Machine-learning estimates, not calculations

[ML-predicted HSE06] wurtzite GaN, Si substituting for N immediately neighbouring the Ca-on-Ga substitution: binding energy of the pair in charge state -1 = 0.06 eV
[ML-estimated HSE06] 4H-SiC, Cl_C-Zn_C complex: association energy for Cl_C(+3) + Zn_C(-2) → Cl_C–Zn_C(+1) = 2.71 eV
[ML-HSE06] ferroelectric orthorhombic HfO2, interstitial Fe with one Ag atom in place of a host Hf atom as its nearest neighbour: equilibrium binding energy at the host's own trapped hole's level = 0.55 eV
[ML-estimated HSE06] HfZrO4 (Pc), In on Hf's site next to a vacancy of Zr, an ordered alloy: binding energy of the complex formed via In_Hf(-1) + v_Zr(-4) → In_Hf–v_Zr(-5) = -0.41 eV
[ML-estimated HSE06] sapphire (Al2O3), Mg replacing an Al atom beside Br on the O site: binding energy in the neutral charge state = 7.9 eV
[ML-predicted HSE06] beta-Ga2O3 (C2/m), C at a site normally held by O adjacent to substitutional Mo on the Ga site: binding energy of the -1 complex = 1.1 eV
[ML-predicted HSE06] cubic In2O3, Be_In-O_i pair: complex binding energy, Be_In(-1) + O_i(0) → Be_In–O_i(-1) = 0.8 eV
[ML-predicted HSE06] germanium, complex of F substituting for Ge and Sb at a Ge site: reaction energy gain for F_Ge(+1) + Sb_Ge(+1) → F_Ge–Sb_Ge(+2) = 0.75 eV
[surrogate HSE06] rutile GeO2 (P42/mnm), Ga_Ge-Ga_Ge complex: binding energy in the neutral charge state = 0.65 eV
[ML-predicted HSE06] wurtzite AlN (P63mc), Be_Al-C_Al complex: pair binding energy (Be_Al(0) + C_Al(+1) → Be_Al–C_Al(+1)) = 0.85 eV
[ML-predicted HSE06] orthorhombic Si2N2O, nearest-neighbor pair of zirconium on the silicon site and magnesium replacing a silicon atom: binding energy (positive if they attract) (Mg_Si(-2) + Zr_Si(0) → Mg_Si–Zr_Si(-2)) = 0.16 eV
[ML-HSE06] bulk hexagonal BN, P_B-Re_B pair: binding energy of the complex formed via P_B(0) + Re_B(0) → P_B–Re_B(0) = 1.44 eV
[surrogate HSE06] cubic Sc2O3 (Ia-3), Fe_i-Ni_i complex: pair binding energy (Fe_i(0) + Ni_i(-1) → Fe_i–Ni_i(-1)) = 0.61 eV
[surrogate HSE06] rhombohedral LaAlO3 (R-3c), Cd at a site normally held by La next to one N atom in an interstitial position: complex binding energy for total charge -1 = 0.52 eV
[estimated HSE06] monoclinic ZrO2, complex of Mo in place of one Zr atom and a Cl interstitial: binding energy (positive if they attract) (Mo_Zr(+2) + Cl_i(+1) → Mo_Zr–Cl_i(+3)) = -0.2 eV
[ML-HSE06] wurtzite ZnO, Ga replacing a Zn atom paired with a Cr atom at an interstitial site: binding energy when E_F lies at the conduction band's bottom = 0.05 eV
[estimated HSE06] bulk 2H-WS2, B_W substitutional defect directly beside the Cl-on-S substitution: binding energy associated with B_W(-2) + Cl_S(+1) → B_W–Cl_S(-1) = 1.72 eV
[ML-predicted HSE06] zinc-blende GaAs, single Sb atom replacing Ga with Zr at a site normally held by Ga as its nearest neighbour: binding energy of the +1 complex = -0.15 eV
[surrogate HSE06] alpha-quartz SiO2, complex of substitutional fluorine on the oxygen sublattice and interstitial copper: pair binding energy at total charge +3 = -1.83 eV
[ML-HSE06] crystalline InGaZnO4, with Ga and Zn ordered in rows, complex of Te occupying one O site and an extra Li atom between lattice sites at nearest-neighbour separation: binding energy (positive if they attract) (Te_O(+2) + Li_i(+1) → Te_O–Li_i(+3)) = -0.25 eV
[ML-estimated HSE06] zinc-blende InP (F-43m), Fe_i interstitial beside a V_P vacancy: Fermi-level-dependent binding energy at the valence band's top = -0.23 eV
[surrogate HSE06] silicon, Cl atom at an interstitial site next to an extra, interstitial O atom: binding energy for E_F pinned at the valence band's top = 0.72 eV
[ML-predicted HSE06] bixbyite Y2O3, Ag replacing an Y atom paired with Zr at an Y site: binding energy with the Fermi level at the conduction band's bottom = -0.06 eV
[ML-predicted HSE06] zinc-blende SiGe (F-43m), complex of substitutional C on the Si sublattice and substitutional O on the Si sublattice, an ordered alloy: energy released by the reaction C_Si(0) + O_Si(-2) → C_Si–O_Si(-2) = 0.33 eV